Estimates for ideal, clean interfaces

- Pnma TiSi(210) on P4/nmm LiOH(001): ML-r²SCAN+rVV10 (remark: this method failed a lab check: work of separation) work of separation 0.48 J/m²
- tetragonal MnIr (112) on hexagonal Ti (10-11): ML-r²SCAN+rVV10 work of separation 5.04 J/m²